Estimated by a model fitted to DFT

At the ML-r2SCAN+rVV10 level, LaRu2(111) deposited on Nb2AlC(0001) shows a W_sep of 3.29 J/m^2.
At the ML-r2SCAN+rVV10 level, Ti3AlN(110) deposited on Cu2ZnSiTe4(110) (remark: this method failed a lab check: work of separation) shows a W_sep of 2.91 J/m^2.